Estimates for ideal, clean interfaces

Calculations on a TbMg(100)/copper gallium diselenide (110) stack with ML-predicted r2SCAN+rVV10 (remark: this method failed a lab check: work of separation) yield an ideal work of separation of 2.48 J m⁻². Calculations on a tungsten disulfide (0001)/SrMg2N2(0001) stack with ML-predicted r2SCAN+rVV10 yield an ideal work of separation of 0.56 J m⁻². With ML-predicted r2SCAN+rVV10, we obtain for an Y3Ge4(001)/platinum silicide (101) stack an ideal work of separation of 2.28 J m⁻². Calculations on a ScPt(110)/scandium disilicate (010) stack with ML-predicted r2SCAN+rVV10 (remark: this method failed a lab check: work of separation) yield an ideal work of separation of 1.56 J m⁻². Calculations on a CuAu3(110)/barium nickelate (10-10) stack with ML-predicted r2SCAN+rVV10 (remark: this method failed a lab check: work of separation) yield an ideal work of separation of 1.04 J m⁻². With ML-predicted r2SCAN+rVV10, we obtain for a platinum ditelluride (0001)/hexagonal niobium nitride (10-10) stack an ideal work of separation of 0.47 J m⁻². With ML-predicted r2SCAN+rVV10, we obtain for a Ru2B3(10-11)/AlTi4N3(0001) stack an ideal work of separation of 5.77 J m⁻². Calculations on a LaMg3(100)/scandium diboride (11-20) stack with ML-predicted r2SCAN+rVV10 yield an ideal work of separation of 2.86 J m⁻². With ML-predicted r2SCAN+rVV10, we obtain for a scandium monoselenide (100)/tantalum nitride (11-20) (P-62m) stack an ideal work of separation of 2.35 J m⁻². Calculations on a LaCd(110)/indium(110) stack with ML-predicted r2SCAN+rVV10 yield an ideal work of separation of 1.74 J m⁻². With ML-predicted r2SCAN+rVV10, we obtain for a calcium magnesium nitride (0001)/silicon carbide (111)B (F-43m) stack an ideal work of separation of 2.69 J m⁻². Calculations on a dysprosium dihydride (111)/cubic hafnium oxide (111) stack with ML-predicted r2SCAN+rVV10 (remark: this method failed a lab check: work of separation) yield an ideal work of separation of 2.09 J m⁻². With ML-predicted r2SCAN+rVV10, we obtain for a dititanium nitride (111)/platinum monogermanide (011) stack an ideal work of separation of 3.22 J m⁻². With ML-predicted r2SCAN+rVV10, we obtain for I-42d CuInSe2(110) on Fm-3m Li2S(110) an ideal work of separation of 1.03 J m⁻². Calculations on a tantalum(110)/pentamolybdenum trisilicide (110) stack with ML-predicted r2SCAN+rVV10 yield an ideal work of separation of 4.63 J m⁻². With ML-predicted r2SCAN+rVV10, we obtain for a zirconium tritelluride (001)/rubidium hexachloroplatinate (110) stack (remark: this method failed a lab check: work of separation) an ideal work of separation of 0.18 J m⁻². Calculations on tantalum disilicide (0001) (C40 structure) covered by titanium(0001) with ML-predicted r2SCAN+rVV10 (remark: this method has passed no lab check, and failed one on pairs that react) yield an ideal work of separation of 4.7 J m⁻². Calculations on a BiTi8O7(010)/lead chlorofluoride (001) stack with ML-predicted r2SCAN+rVV10 (remark: this method failed a lab check: work of separation) yield an ideal work of separation of 0.77 J m⁻². With ML-predicted r2SCAN+rVV10, we obtain for an indium(110)/LaPb3(110) stack an ideal work of separation of 1.24 J m⁻². Calculations on a PtSn2(111)/diplatinum silicide (101) stack with ML-predicted r2SCAN+rVV10 yield an ideal work of separation of 1.8 J m⁻². With ML-predicted r2SCAN+rVV10, we obtain for P-421c Pd4S(100) on P63/mmc NiSb(10-10) an ideal work of separation of 2.78 J m⁻². With ML-predicted r2SCAN+rVV10, we obtain for I-42d CaGeN2(110) on I-42d CuGaSe2(101) an ideal work of separation of 1 J m⁻². Calculations on a HoHg(111)/yttrium hexaboride (111) stack with ML-predicted r2SCAN+rVV10 yield an ideal work of separation of 2.05 J m⁻². Calculations on a Pd13Te3(100)/CsHgF3(100) stack with ML-predicted r2SCAN+rVV10 (remark: this method failed a lab check: work of separation) yield an ideal work of separation of 1.18 J m⁻². Calculations on a chromium aluminum carbide (10-10)/NbBO4(100) stack with ML-predicted r2SCAN+rVV10 (remark: this method failed a lab check: work of separation) yield an ideal work of separation of 1.15 J m⁻². With ML-predicted r2SCAN+rVV10, we obtain for P63/mmc Mo2GaC(0001) on Pnma Ir2Si(001) an ideal work of separation of 5.2 J m⁻². With ML-predicted r2SCAN+rVV10, we obtain for Rh(111) on V2C(110) (ζ-Fe2N structure) (remark: this method has passed no lab check, and failed one on pairs that react) an ideal work of separation of 5.27 J m⁻². With ML-predicted r2SCAN+rVV10, we obtain for La-terminated lanthanum oxyorthosilicate (010) (X1 oxyorthosilicate structure) covered by ruthenium(0001) (remark: this method failed a lab check: a work of adhesion's change between two substrates) an ideal work of separation of 1.13 J m⁻². Calculations on I4/mmm In(101) on P63/mmc Ti2AlN(10-10) with ML-predicted r2SCAN+rVV10 yield an ideal work of separation of 1.7 J m⁻². With ML-predicted r2SCAN+rVV10, we obtain for a triiron aluminide (100)/strontium pyrotantalate (010) stack (remark: this method failed a lab check: work of separation) an ideal work of separation of 1.38 J m⁻². With ML-predicted r2SCAN+rVV10, we obtain for a Ba3In2O6(001)/potassium iodide (110) stack an ideal work of separation of 0.32 J m⁻². Calculations on CuPd(110) on PdSi(011) (MnP structure) with ML-predicted r2SCAN+rVV10 (remark: this method has passed no lab check, and failed one on pairs that react) yield an ideal work of separation of 3.19 J m⁻².